RaCaO2 in Pnma, (001) surface, from the bulk band edges | ML-HSE06 | ionization energy 5.52 eV